Machine-learned estimates follow: all values approximate what the named method would give, and none is a calculation or measurement. Some random noise has been added.

The segregation energy for the Fe interstitial at the interface of Si(111) with an overlayer of Al (fcc) (remark: an idealized interface), according to surrogate r2SCAN, is -2.2 eV.
In the case of an extra Al atom between lattice sites located at the Si(001)/WSi2 boundary (remark: an idealized interface), the interfacial segregation energy from surrogate r2SCAN is -2.2 eV.
Within surrogate r2SCAN, the dopant segregation energy (positive if the dopant prefers the semiconductor interior to every interface site) for an interstitial Ru atom at an interface site in the Hf5Ge3/Si(111) stack (remark: an idealized interface) comes to -3.24 eV.
Surrogate r2SCAN predicts the segregation energy (final minus initial energy as the dopant leaves the semiconductor interior for the best interface site) for substitutional Sb at the interface of Ge(001) with an overlayer of amorphous TiO2 (remark: an idealized interface; a learned potential made the glass) to be -0.44 eV.
The short answer is that the surrogate r2SCAN dopant segregation energy for ScAl3 (Cu3Au type) on Si(110) with interstitial Al at the interface (remark: an idealized interface) is -2.62 eV.
Using surrogate r2SCAN, we find that the dopant segregation energy for the W/Ge(111) interface with the Pt_i defect (remark: an idealized interface) is -2.4 eV.
If surrogate r2SCAN is used for the amorphous Y0.8Sr0.2O1.4/Si(001) heterointerface hosting a substitutional Ga atom (remark: an idealized interface; a learned potential made the glass), the resulting segregation energy (negative when the best interface site is more stable than a site inside the semiconductor) is about -0.18 eV.
The table lists the surrogate r2SCAN solute segregation energy (energy with the dopant at its preferred interface site less that with it in the semiconductor) for an interface between CoSi and Si(111) containing the Sc_i defect (remark: an idealized interface) as -3.0 eV.
Entry for interstitial Pt sitting between the TiSi2 film and the Ge(001) surface (remark: an idealized interface): surrogate r2SCAN segregation energy (minimum dopant energy over interface sites minus its energy within the semiconductor) = -3.0 eV.
